ZrSeS bilayer by ML-r2SCAN+rVV10 (remark: this method failed a lab check) -> work of adhesion 0.278 J/m^2
ThLaTe6 bilayer by ML-r2SCAN+rVV10 (remark: this method failed a lab check) -> work of adhesion 0.364 J/m^2
bilayer ThSeS by ML-r2SCAN+rVV10 (remark: this method failed a lab check) -> work of adhesion 0.348 J/m^2
Ta2AgS4 bilayer by ML-r2SCAN+rVV10 (remark: this method failed a lab check) -> work of adhesion 0.404 J/m^2